These calculated values have been blurred a little, so none is exact

Compound  Symmetry  System  Method  Remark  Result
HfZrO4  Pc  La_Zr substitution paired with a Sc_Hf substitution, an ordered alloy  approximate HSE06  the host may rearrange around La_Zr–Sc_Hf(+2); the host may rearrange around La_Zr–Sc_Hf(+1)  transition level above valence band (+2/+1) 0.1 eV
rhombohedral perovskite LaAlO3  -  interstitial hydrogen beside fluorine replacing an oxygen atom  approximate HSE06  -  +2/0 level, VBM-referenced 3.51 eV
4H-SiC  -  complex of As in place of one Si atom and a vacancy on the C site  approximate HSE06  -  thermodynamic charge transition level (+1/0) from the valence band 2.32 eV
CaF2  Fm-3m  Na_Ca-V_Ca pair  approximate HSE06  the host may rearrange around Na_Ca–v_Ca(0); the host may rearrange around Na_Ca–v_Ca(-1)  transition level above valence band (0/-1) 1.46 eV
sphalerite ZnSe  -  Li on Zn's site next to a vacancy of Zn  approximate HSE06  Li_Zn–v_Zn can rearrange into a lower defect  transition level above valence band (-1/-2) 1.17 eV
monoclinic ZrO2  P21/c  N occupying one O site with N occupying one O site as its nearest neighbour  approximate HSE06  -  transition level above valence band (+3/+2) 2.22 eV
α-Al2O3  -  Mg on Al's site next to interstitial Cu  approximate HSE06  Mg_Al–Cu_i(+2) can rearrange into a lower defect; Mg_Al–Cu_i can rearrange into a lower defect  thermodynamic +2/+1 level above the valence band 1.14 eV
hexagonal La2O3  -  one Hf atom in place of a host La atom and Zr occupying one La site on neighbouring sites  approximate HSE06  -  thermodynamic +2/0 level above the valence band 4.46 eV
wurtzite AlN  P63mc  nearest-neighbor pair of a N atom at an interstitial site and Ga in place of one Al atom  approximate HSE06  -  E(+2/+1) − E_VBM 0.7 eV
hafnon, HfSiO4  -  nearest-neighbour pair of a single P atom replacing Si and a vacancy left by a missing Si atom  approximate HSE06  P_Si–v_Si(-3) may not be converged; P_Si–v_Si(-5) has rearranged away from the named sites; P_Si–v_Si(-5) may not be converged; P_Si–v_Si can rearrange into a lower defect  (-3/-5) level measured from the valence band maximum 6.07 eV
bixbyite In2O3  -  nearest-neighbor pair of a Mg atom occupying an In site and Al replacing an In atom  approximate HSE06  the host may rearrange around Al_In–Mg_In(+1)  +1/0 charge-state transition energy above the VBM 0.4 eV
CuAu-I ordered InGaAs2  -  empty Ga lattice site adjacent to Si occupying one In site, an ordered alloy  approximate HSE06  Si_In–v_Ga(0) may not be converged; Si_In–v_Ga can rearrange into a lower defect  0/-1 ionization level above the VBM 0.43 eV
cubic Y2O3  Ia-3  substitutional F on the O site as a nearest neighbour of Hf occupying one Y site  approximate HSE06  -  transition level above valence band (0/-1) 5.64 eV
zinc-blende SiGe  F-43m  nearest-neighbour configuration of B occupying one Ge site and a vacancy left by a missing Si atom, an ordered alloy  approximate HSE06  -  ε(+1/0) − E_V 0.11 eV
wurtzite GaN  -  Mg at a site normally held by Ga next to Li substituting for Ga  approximate HSE06  the host may rearrange around Li_Ga–Mg_Ga(0)  ε(0/-1) − E_V 0.81 eV
rutile GeO2  P42/mnm  N_O-H_i pair  approximate HSE06  N_O–H_i(+6) can rearrange into a lower defect; N_O–H_i(+6) may not be converged; N_O–H_i(+4) may not be converged; the host may rearrange around N_O–H_i(+6)  transition level above valence band (+6/+4) -0.04 eV
silicon  -  single Si vacancy in the first coordination shell of one Zn atom in place of a host Si atom  approximate HSE06  -  transition level above valence band (0/-1) 0.73 eV
cubic BAs  -  nearest-neighbour pair of the B monovacancy and As on the B sublattice  approximate HSE06  -  +1/0 charge-state transition energy above the VBM 0.43 eV
monoclinic HfO2  -  first-neighbour pair formed by the La_Hf substitutional defect and a single Lu atom replacing Hf  approximate HSE06  the host may rearrange around La_Hf–Lu_Hf(+2); the host may rearrange around La_Hf–Lu_Hf(+1)  +2/+1 level relative to the VBM 0.24 eV
zinc-blende GaAs  -  empty Ga lattice site directly beside the C-on-As substitution  approximate HSE06  C_As–v_Ga can rearrange into a lower defect  thermodynamic -2/-3 level above the valence band 0.81 eV
β-Si3N4  -  one Hf atom in place of a host Si atom paired with the Si vacancy at nearest-neighbour distance  approximate HSE06  Hf_Si–v_Si(0) can rearrange into a lower defect; the host may rearrange around Hf_Si–v_Si(0); the host may rearrange around Hf_Si–v_Si(-1); Hf_Si–v_Si can rearrange into a lower defect  location of ε(0/-1) above the valence band edge 1.12 eV
rock-salt MgO  -  B on Mg's site next to Sc on Mg's site  approximate HSE06  B_Mg–Sc_Mg(-2) has rearranged away from the named sites  ε(-1/-2) referenced to the valence band edge 6.54 eV
β-Ga2O3  -  Cl on the O sublattice immediately neighbouring N occupying one O site  approximate HSE06  Cl_O–N_O(+4) may not be converged  +4/+2 thermodynamic level (from VBM) 0.16 eV
wurtzite ZnO  -  Ag in place of one Zn atom next to a missing Zn atom  approximate HSE06  -  0/-1 ionization level above the VBM 0.29 eV